compound & space group & functional & m$_e$* [m_0] \\
\hline
orthorhombic C$_{16}$H$_{13}$NO$_3$ & Cmmm & ML-r²SCAN+rVV10 & 6 \\
monoclinic Sr$_2$CrCuW$_2$O$_{12}$ & P2$_1$/c & ML-r²SCAN & 17 \\
C13H10O4 & P-1 & ML-r²SCAN+rVV10 & 6 \\
monoclinic Ti$_4$Co$_2$Sb$_4$PdRh & Pm & ML-r²SCAN+rVV10 & 2.7 \\
triclinic MnO$_2$(TeO$_3$) & P1 & ML-r²SCAN & 1.8 \\
trigonal Sr$_2$Nb$_3$CrHg$_4$O$_{15}$ & P$\bar{3}$c1 & ML-r²SCAN+U & 0.7 \\
triclinic H$_3$C$_{15}$N$_5$OF$_9$ & P$\bar{1}$ & ML-r²SCAN+rVV10 & 5 \\
orthorhombic Cs$_2$Au$_2$SeS & Amm2 & ML-r²SCAN+rVV10 & 0.5 \\
monoclinic Ba$_2$CaCr$_2$F$_{14}$ & Cc & ML-r²SCAN+U & 39 \\
monoclinic FrNa$_2$PO$_4$ & P2$_1$/m & ML-r²SCAN+rVV10 & 0.4 \\
monoclinic FrCs$_7$Na$_4$Sb$_4$ & P2$_1$ & ML-r²SCAN+rVV10 & 0.23 \\
monoclinic C$_{12}$H$_6$Cl$_4$O$_2$Zn & Pc & ML-r²SCAN+rVV10 & 5 \\
tetragonal MgTiPt$_2$Sb$_2$ & I$\bar{4}$2d & ML-r²SCAN & 1.1 \\
orthorhombic Si$_6$H$_4$F$_3$N & P2$_1$2$_1$2$_1$ & ML-r²SCAN+rVV10 & 1.2 \\
trigonal Cd$_2$As$_2$Se$_2$S$_3$ & P$\bar{3}$m1 & ML-r²SCAN+rVV10 & 0.23 \\
C5H11Ir & P21/c & ML-r²SCAN+rVV10 & 2.3 \\
hexagonal Pb$_7$Cl$_2$F$_{12}$ & P$\bar{6}$ & ML-r²SCAN & 1.5 \\
GaAgBr3Cl & P-3 & ML-r²SCAN+rVV10 & 0.4 \\
orthorhombic KLi$_2$BS$_3$ & Pmmn & ML-r²SCAN+rVV10 & 1.5 \\
rhombohedral Zn$_3$Cd$_3$Cu$_4$P$_{20}$ & R3 & ML-r²SCAN+rVV10 & 0.4 \\
monoclinic Pr$_3$Si$_2$O$_7$Br$_3$ & P2$_1$ & ML-r²SCAN & 3 \\
rhombohedral FeSeF$_7$ & R3m & ML-r²SCAN+U & 27 \\
monoclinic Ti$_4$Cu$_4$IrRh$_7$O$_{24}$ & P2$_1$/c & ML-r²SCAN & 7 \\
monoclinic silver hexafluorotitanate (Ag$_2$TiF$_6$) & C2/m & ML-r²SCAN & 6 \\
trigonal YLuZn$_2$H$_{10}$ & P$\bar{3}$m1 & ML-r²SCAN & 0.6 \\
rhombohedral BaZnAs$_2$O$_5$ & R$\bar{3}$ & ML-r²SCAN & 1.2 \\
Cu2GeO3 & P63/m & ML-r²SCAN & 0.6 \\
monoclinic C$_5$H$_3$N$_3$OS & C2/c & ML-r²SCAN+rVV10 & 4 \\
cubic CoFeRh$_4$S$_8$ & F$\bar{4}$3m & ML-r²SCAN & 2.0 \\
monoclinic FrLiCdSe$_2$ & C2/m & ML-r²SCAN & 0.22 \\
orthorhombic LiSnBr$_3$ & Cmc2$_1$ & ML-r²SCAN+rVV10 & 0.8 \\
tetragonal LiPuOTe & P4/nmm & ML-r²SCAN & 9 \\